{"formula": "a-Al0.69Si0.26Zr0.05O0.952N0.469", "xc": "ML-r2SCAN with HSE06's shift", "remark": "a learned potential made the glass; this method failed a lab check", "estimated optical band gap (Tauc) [eV]": 4.48}
{"formula": "amorphous Si51Hf49 oxide", "xc": "ML-r2SCAN with HSE06's shift", "remark": "a learned potential made the glass; this method failed a lab check", "estimated optical band gap (Tauc) [eV]": 6.01}
{"formula": "a-Sn13Si14Se73", "xc": "ML-r2SCAN with HSE06's shift", "remark": "a learned potential made the glass; this method failed a lab check", "estimated optical band gap (Tauc) [eV]": 1.34}
{"formula": "amorphous Al42Ti29Ge19W10 oxide", "xc": "ML-r2SCAN with HSE06's shift", "remark": "a learned potential made the glass; this method failed a lab check", "estimated optical band gap (Tauc) [eV]": 4.28}